Predictions of a model fitted to DFT for possibly hypothetical materials (not simulated directly):

We ran ML-r²SCAN+rVV10 shifted to the HSE06 gap on Ti2CoNdPbSrO9 [Ima2] and found that its index of refraction at 589 nm is 2.43. We ran ML-r²SCAN shifted to the HSE06 gap on LaAs3O9 [C2] and found that its index of refraction at 589 nm is 1.76. We ran ML-r²SCAN+rVV10 shifted to the HSE06 gap on CrSbS3 (chromium antimony trisulfide) [Pnma] and found that its index of refraction at 589 nm is 3.81. When Cs3Lu2USe6 (cesium lutetium uranium selenide) [C2/m] is calculated with ML-r²SCAN shifted to the HSE06 gap, the index of refraction at 589 nm is 2.17. We ran ML-r²SCAN shifted to the HSE06 gap on Na4TeO5 [P-1] and found that its index of refraction at 589 nm is 1.72. We ran ML-r²SCAN shifted to the HSE06 gap on YBiIrO5 [Pbca] and found that its index of refraction at 589 nm is 2.02. When Ti6Zr3Pu10Ce5O48 [P-1] is calculated with ML-r²SCAN+rVV10 shifted to the HSE06 gap, the index of refraction at 589 nm is 2.45. We ran ML-r²SCAN+rVV10 shifted to the HSE06 gap on Zn2HCl3 [Pmm2] and found that its index of refraction at 589 nm is 1.80. We ran ML-r²SCAN+rVV10 shifted to the HSE06 gap on Ge4PH10IrO12 [P2_1/c] and found that its index of refraction at 589 nm is 1.75. We ran ML-r²SCAN+rVV10 shifted to the HSE06 gap on YZnInTe3 (yttrium zinc indium telluride) [Pnma] and found that its index of refraction at 589 nm is 3.94. We ran ML-r²SCAN shifted to the HSE06 gap on ZnNa2GeO4 [I-4] and found that its index of refraction at 589 nm is 1.69. When Li12AsP3Se12O4 [Amm2] is calculated with ML-r²SCAN shifted to the HSE06 gap, the index of refraction at 589 nm is 2.45. We ran ML-r²SCAN shifted to the HSE06 gap on Hf9Gd8LaNO29 [P-1] and found that its index of refraction at 589 nm is 2.14. When Ag5CaSbO6 [P-31c] is calculated with ML-r²SCAN shifted to the HSE06 gap, the index of refraction at 589 nm is 2.51. We ran ML-r²SCAN+rVV10 shifted to the HSE06 gap on C4H10Co2Cs2O12P4 [P2_1/c] and found that its index of refraction at 589 nm is 1.62. When K2BaThSe4 (potassium barium thorium selenide) [P2/m] is calculated with ML-r²SCAN+rVV10 shifted to the HSE06 gap, the index of refraction at 589 nm is 2.33. We ran ML-r²SCAN shifted to the HSE06 gap on AlNaP2S6 [P1] and found that its index of refraction at 589 nm is 2.34. We ran ML-r²SCAN shifted to the HSE06 gap on Be2AmNa3H8N6 [Fm-3m] and found that its index of refraction at 589 nm is 1.85. We ran ML-r²SCAN+rVV10 shifted to the HSE06 gap on H7C12S3N5 [P-1] and found that its index of refraction at 589 nm is 2.20. When Fr4KCl5 (francium potassium chloride) [Immm] is calculated with ML-r²SCAN+rVV10 shifted to the HSE06 gap, the index of refraction at 589 nm is 1.62. We ran ML-r²SCAN+rVV10 shifted to the HSE06 gap on Li10H10F2N2O4 [P21] and found that its index of refraction at 589 nm is 1.50. We ran ML-r²SCAN+U shifted to the HSE06 gap on MgMn2V2O8 (magnesium manganese vanadium oxide) [Amm2] and found that its index of refraction at 589 nm is 2.16. When Ru3Fe5Tl6Mn3O9F18 [P-1] is calculated with ML-r²SCAN+U shifted to the HSE06 gap, the index of refraction at 589 nm is 2.31. When Ca3ZnCr8O28 (calcium zinc chromium oxide) [P-1] is calculated with ML-r²SCAN shifted to the HSE06 gap, the index of refraction at 589 nm is 2.22.